Properties predicted by machine learning for real and hypothetical materials (not calculations):

zirconium (P6₃/mmc), manganese dissolved at low concentration by ML-r²SCAN -> dissolution energy from the elemental solute 0.4 eV
R-3 YI3(0001) on P63/mmc MoS2(0001) by ML-r²SCAN+rVV10 with HSE06 band edges -> valence band offset (YI₃ relative to MoS₂) -1.1 eV
amorphous Si₀.₄₆W₀.₃₃Ge₀.₂₁Ox by ML-r²SCAN+rVV10 (remark: a learned potential made the glass) -> dens. 3.8 g/cm3
amorphous Si₀.₄Y₀.₃₉Al₀.₁₂Sc₀.₀₉Ox by an ML model of a learned potential -> dens. 3.7 g/cm3
TiAg₂BaTe₃S (P1) by ML-r²SCAN and r²SCAN+rVV10 -> ε_∞ 9
copper gallium aluminum selenide Cu₃GaAl₂Se₆ (C2), Si_Ga center, in the growth regime where the defect forms most readily by ML-r²SCAN with HSE06 band edges (remark: further charges may be stable) -> defect formation energy at mid-gap 0.7 eV
mercury cadmium telluride HgCdTe₂ (P3m1), Nd_Hg center, in the growth regime where the defect forms most readily by ML-r²SCAN+rVV10 with HSE06 band edges (remark: further charges may be stable) -> defect formation energy at mid-gap 1.1 eV
Si₃Ge(112) [diamond structure (110)]/rhombohedral InSe(0001) interface, fit 2 by ML-r²SCAN+rVV10 (remark: this method failed a lab check) -> ideal work of separation 0.3 J/m2